Estimated by a model fitted to DFT

surrogate r2SCAN+rVV10 run on Pm-3m RuAl(110) on P63/mmc La(0001) finished: work of separation = 3.32 J/m²